Task: estimate the ML-RPBE result for the GeV(BO₃)₂(011̄2) surface [R3̄].
Answer: ΔE_CO* (RPBE) -0.6 eV

Task: estimate the ML-r2SCAN result for Na₂LiPaO₄ [P2/m].
Answer: predicted energy gap 3.5 eV